Properties predicted by machine learning for known or invented materials:

compound	space group	system	theory	surface energy γ [J m⁻²]
BeIn2O4	R-3	(0001) surface	ML-r²SCAN	1.01
Cu₂SiSe₃(100) slab	Imm2, orthorhombic	-	ML-r²SCAN	0.31